Calculated results with some random noise added

* HfO2 (Pca21), W on Hf's site: approximate HSE06 hybrid DFT transition level ε(2+/+) measured from the VBM 3.16 eV